Values estimated by a neural network for known or invented materials:

We ran ML-r²SCAN and r²SCAN+rVV10 on Ge3As2Se3 (P2) and found that its electronic dielectric constant is 9.7.
When Al5As3Te3 (Pmm2) is calculated with ML-DFT-HSE06, the electronic dielectric constant is 7.74.
When Bi2TeS2 (R3m) is calculated with ML-r²SCAN and r²SCAN+rVV10, the electronic dielectric constant is 15.2.
When MnGa2Se4 (P-1) is calculated with ML-DFT-r2SCAN, the optical dielectric constant calculated with r2SCAN is 6.83.
We ran ML-r²SCAN and HSE06 on BaSrZr2O6 (Imm2) and found that its electronic dielectric constant is 4.10.
When Sc2TeS2 (Immm) is calculated with ML-DFT-HSE06, the electronic dielectric constant is 7.61.
We ran ML-r²SCAN and r²SCAN+rVV10 on CsYS2 (R-3m) and found that its electronic dielectric constant is 4.60.
We ran ML-DFT-r2SCAN on SiAsTe (P2_1/c) and found that its electronic dielectric constant is 9.4.
When Ti2NiIr2SnSi (Cc) is calculated with ML-DFT-r2SCAN, the optical dielectric constant calculated with r2SCAN is 22.2.
When GeTe2S6 (R3) is calculated with ML-DFT-HSE06, the electronic dielectric constant is 8.9.
When NaPa3O8 (Pm-3m) is calculated with ML-DFT-HSE06, the electronic dielectric constant is 4.74.
We ran ML-DFT-r2SCAN on Cs4Mg3ZnSnO8 (I4_122) and found that its electronic dielectric constant is 3.27.
We ran ML-DFT-HSE06 on Ti3Pb2N4O18 (P21/c) and found that its electronic dielectric constant is 3.66.
We ran ML-DFT-r2SCAN on Cs2RbLi9Te6 (R3) and found that its optical dielectric constant calculated with r2SCAN is 4.30.
When TbAsO4 (I4_1/a) is calculated with ML-DFT-r2SCAN, the electronic dielectric constant is 3.71.
When BaNb2O6 (P4_2/n) is calculated with ML-HSE06, on the structure from r²SCAN+U, the electronic dielectric constant is 4.56.